Learned estimates of DFT results for possibly hypothetical materials (not calculations):

With ML-r2SCAN meta-GGA, we obtain for HgCa₃As₂Br₂ (Pmma) an estimated energy gap of 1.24 eV.

Calculations on tetragonal MgF₂(101) grown on rhombohedral RbNdS₂(10-14) with ML-r²SCAN+rVV10 with HSE06 band edges (remark: 4f levels left out) yield a VBO (film relative to the substrate) of -4.62 eV.

With ML-r2SCAN meta-GGA, we obtain for Sr6Tb4S3N6 (Ama2) a static k value of 24.7.

Calculations on Y₆Zn₅Ge (Cmmm) with ML-r2SCAN meta-GGA yield an enthalpy of formation of -0.47 eV/atom.